Estimated by a model fitted to DFT

Q: What does surrogate r²SCAN+rVV10 give for La(111) (Fm-3m)/KBr(100) (Fm-3m) (remark: this method failed a lab check: work of separation)?
A: The work of separation is 0.38 J/m².